Estimates for ideal, clean interfaces

[ML-predicted r²SCAN+rVV10] Im-3m Nb(111) on P63/mmc Ta2AlC(0001): work of separation (WoS) = 4.6 J/m2
[ML-predicted r²SCAN+rVV10] I4/mmm Ba2ZnN2(001) on Pnnm FeP2(101): work of separation (WoS) = 1.3 J/m2
[ML-predicted r²SCAN+rVV10] Au(110)/Bi2Ru2O7(100): work of separation (WoS) = 1.3 J/m2
[ML-predicted r²SCAN+rVV10] ThTe(110)/YAg(100): work of separation (WoS) = 1.7 J/m2
[ML-predicted r²SCAN+rVV10] P63/mmc Ru(10-11) on Pnma Ca2Ge(100) (remark: this method failed a lab check: work of separation): work of separation (WoS) = 1.9 J/m2
[ML-predicted r²SCAN+rVV10] CoGa(110)/Au(111): work of separation (WoS) = 2.6 J/m2
[ML-predicted r²SCAN+rVV10] Os(0001) coating on CaO(001) (remark: this method failed a lab check: a work of adhesion's change between two substrates): interfacial cleavage energy = 1 J/m2
[ML-predicted r²SCAN+rVV10] Hf5Al3N(10-11)/InSbS3(001) (remark: this method failed a lab check: work of separation): work of separation (WoS) = 2.6 J/m2
[ML-predicted r²SCAN+rVV10] NdCd(110)/BaCO3(001) (remark: this method failed a lab check: work of separation): work of separation (WoS) = 0.9 J/m2
[ML-predicted r²SCAN+rVV10] TiSi2(021) (Cmcm)/Y2O3(110) (remark: this method failed a lab check: work of separation): work of separation (WoS) = 1.5 J/m2
[ML-predicted r²SCAN+rVV10] Ru2B3(10-12)/Rh(100): work of separation (WoS) = 4.8 J/m2
[ML-predicted r²SCAN+rVV10] Ni3Ge(110)/ZrGe2(010): work of separation (WoS) = 4 J/m2